Surrogate-model predictions

1. Zr(0001) on a V₂AlC(0001) substrate: ML-estimated r2SCAN+rVV10 ideal work of separation 4.38 J m-2
2. TeO₂(110) on a K₂PtS₂(001) substrate: ML-estimated r2SCAN+rVV10 ideal work of separation 0.8 J m-2
3. ScAl₃(110) on a LaPd₃(110) substrate: ML-estimated r2SCAN+rVV10 ideal work of separation 3.88 J m-2
4. NbP(101) on a NiB(111) substrate: ML-estimated r2SCAN+rVV10 ideal work of separation 2.79 J m-2
5. CaPtF₆(011̄2) on a BiTaO₄(010) substrate: ML-estimated r2SCAN+rVV10 ideal work of separation 0.28 J m-2
6. Co₂MnSi(110) on a Rb₂Se(110) substrate: ML-estimated r2SCAN+rVV10 (remark: this method failed a lab check: work of separation) ideal work of separation 0.99 J m-2
7. P63/mmc V2GaC(0001) on Pbcn FeAl3Si2(001): ML-estimated r2SCAN+rVV10 ideal work of separation 4.16 J m-2
8. Hf(101̄0) on a LiGa(100) substrate: ML-estimated r2SCAN+rVV10 ideal work of separation 2.47 J m-2
9. TaSb₂(001) on a V(111) substrate: ML-estimated r2SCAN+rVV10 ideal work of separation 3.89 J m-2
10. P4/mmm NbIr(101) on Pm-3m ScAl3(111): ML-estimated r2SCAN+rVV10 ideal work of separation 4.35 J m-2
11. ThS₂(011) on a Sr₂SnS₄(010) substrate: ML-estimated r2SCAN+rVV10 ideal work of separation 0.87 J m-2
12. Cs(110) on a SrCN₂(112̄0) substrate: ML-estimated r2SCAN+rVV10 (remark: this method failed a lab check: work of separation) ideal work of separation 0.46 J m-2
13. LaMg(111) on a B(101̄1) substrate: ML-estimated r2SCAN+rVV10 (remark: this method failed a lab check: work of separation) ideal work of separation 3.21 J m-2
14. Zr(0001)/orthorhombic perovskite-structured YAlO₃(010) stack: ML-estimated r2SCAN+rVV10 (remark: this method failed a lab check: a work of adhesion's change between two substrates) ideal work of separation 3.09 J m-2
15. P-4m2 InGaP2(100) [zincblende (110)] on Pnnm FeSe2(101): ML-estimated r2SCAN+rVV10 ideal work of separation 0.88 J m-2
16. LaNi₂(110) on a Rh(111) substrate: ML-estimated r2SCAN+rVV10 ideal work of separation 4.03 J m-2